# Approximate values from a learned model for known or invented materials (not simulated directly)

We ran ML-DFT-r2SCAN on CuAlSnO4 (space group I-4) and found that its elastic constant C44 is 35.1 GPa.
When Am₃TaMn₃Rh₄ (space group P4/mmm) is calculated with ML-DFT-r2SCAN, the average acoustic velocity is 2.12 km/s.